Surrogate-model predictions

According to ML-predicted HSE06, F substituting for C immediately neighbouring the Cl_Si substitutional defect in 4H-SiC (remark: shallow levels aren't counted) has a transition level for 0/-1 relative to the VBM of 2.63 eV. At the ML-predicted HSE06 level, C on the N sublattice and substitutional P on the N site on neighbouring sites in wurtzite AlN shows a binding energy (positive if they attract) (C_N(0) + P_N(+1) → C_N–P_N(+1)) of 1.29 eV.